# Surrogate-model predictions for materials that may not exist (not first-principles results)

Na₂Tl₃B₃Ru₂O₁₀ (#148) was studied in ML-r2SCAN, where its mean linear thermal expansion at 300 K equals 13.5 ppm/K.

SrRhCuSi₂ (#119) was studied in ML-r²SCAN, quasi-harmonic to first order, where its mean linear thermal expansion at 300 K by r2SCAN equals 13.0 10⁻⁶/K.

Within ML-r²SCAN, quasi-harmonic to first order, YPtSi₃ (#10) is found to have a mean linear thermal expansion at 300 K by r2SCAN of 8.7 10⁻⁶/K.

Y₃Cu₂Zn₉ (#71) was studied in ML-r²SCAN, quasi-harmonic to first order, where its mean linear thermal expansion at 300 K by r2SCAN equals 17.0 10⁻⁶/K.

AgSb (#62) was studied in ML-r2SCAN, where its mean linear thermal expansion at 300 K equals 20.0 ppm/K.

Within ML-r2SCAN, BaPr₂Mg₄NiO₁₀ (#8) is found to have a mean linear thermal expansion at 300 K of 10.6 ppm/K.

Within ML-r²SCAN, quasi-harmonic to first order, UCrC2 (Pnma) is found to have a mean linear thermal expansion at 300 K by r2SCAN of 6.1 10⁻⁶/K.

Ba2SrNi3P6O21 (P21) was studied in ML-r2SCAN, where its mean linear thermal expansion at 300 K equals 9.9 ppm/K.

Within ML-r²SCAN, quasi-harmonic to first order, ScB (scandium monoboride) (#63) is found to have a mean linear thermal expansion at 300 K by r2SCAN of 7.9 10⁻⁶/K.

Within ML-r2SCAN, Y₁₅Ta₂BRh₉ (#216) is found to have a mean linear thermal expansion at 300 K of 9.2 ppm/K.

YIr₂Ga₂ (#139) was studied in ML-r2SCAN, where its mean linear thermal expansion at 300 K equals 9.1 ppm/K.

Within ML-r²SCAN, quasi-harmonic to first order, Na4B5C5 (C2/m) is found to have a mean linear thermal expansion at 300 K by r2SCAN of 11.5 10⁻⁶/K.

Within ML-r²SCAN, quasi-harmonic to first order, Ag₄Mg (#65) is found to have a mean linear thermal expansion at 300 K by r2SCAN of 20.5 10⁻⁶/K.

BaMgO₂ (#166) was studied in ML-r²SCAN, quasi-harmonic to first order, where its mean linear thermal expansion at 300 K by r2SCAN equals 16.4 10⁻⁶/K.

ZrIr6Sn4 (P6/mmm) was studied in ML-r²SCAN, quasi-harmonic to first order, where its mean linear thermal expansion at 300 K by r2SCAN equals 8.3 10⁻⁶/K.

Within ML-r²SCAN, quasi-harmonic to first order, K₃N (potassium nitride) (#62) is found to have a mean linear thermal expansion at 300 K by r2SCAN of 35.3 10⁻⁶/K.

ordered Sr₀.₅Ca₀.₅Au₂ (#191) was studied in ML-r²SCAN, quasi-harmonic to first order, where its mean linear thermal expansion at 300 K by r2SCAN equals 17.8 10⁻⁶/K.

Within ML-r²SCAN+U, Li₂Co₃MnO₈ (#12) is found to have a mean linear thermal expansion at 300 K of 7.8 ppm/K.

Within ML-r2SCAN, Hf₁₄Th₂N₁₇ (#63) is found to have a mean linear thermal expansion at 300 K of 6.6 ppm/K.

Within ML-r2SCAN, Au2AgIn (I4/mmm) is found to have a mean linear thermal expansion at 300 K of 22.4 ppm/K.

Ti₄₂Ga₁₄CuRuO₁₀ (#85) was studied in ML-r²SCAN, quasi-harmonic to first order, where its mean linear thermal expansion at 300 K by r2SCAN equals 8.5 10⁻⁶/K.

VIrIn₂ (#225) was studied in ML-r²SCAN, quasi-harmonic to first order, where its mean linear thermal expansion at 300 K by r2SCAN equals 11.7 10⁻⁶/K.

Within ML-r²SCAN, quasi-harmonic to first order, YPd₆Ge₄ (#166) is found to have a mean linear thermal expansion at 300 K by r2SCAN of 15.5 10⁻⁶/K.

Ca₂Pt₃Al (#166) was studied in ML-r²SCAN, quasi-harmonic to first order, where its mean linear thermal expansion at 300 K by r2SCAN equals 11.9 10⁻⁶/K.

Ca3Ni4Sn2Ru2Pb2 (I4/mmm) was studied in ML-r2SCAN, where its mean linear thermal expansion at 300 K equals 13.4 ppm/K.

Within ML-r²SCAN, quasi-harmonic to first order, rhombohedral sodium azide is found to have a mean linear thermal expansion at 300 K by r2SCAN of 36.9 10⁻⁶/K.

Ba₄HoNb₈ReO₁₈ (#47) was studied in ML-r²SCAN, quasi-harmonic to first order, where its mean linear thermal expansion at 300 K by r2SCAN equals 7.0 10⁻⁶/K.

SrCa3Pd4O12 (Pm) was studied in ML-r²SCAN, quasi-harmonic to first order, where its mean linear thermal expansion at 300 K by r2SCAN equals 8.2 10⁻⁶/K.

BaTi2Tc3 (P4/nmm) was studied in ML-r2SCAN, where its mean linear thermal expansion at 300 K equals 9.6 ppm/K.

G-phase Sc₆Ni₁₆Ge₇ was studied in ML-r²SCAN, quasi-harmonic to first order, where its mean linear thermal expansion at 300 K by r2SCAN equals 11.3 10⁻⁶/K.

Cu₂GeO₃ (#62) was studied in ML-r2SCAN, where its mean linear thermal expansion at 300 K equals 11.3 ppm/K.

Within ML-r²SCAN, quasi-harmonic to first order, YScSn₄Ge₂ (#65) is found to have a mean linear thermal expansion at 300 K by r2SCAN of 16.2 10⁻⁶/K.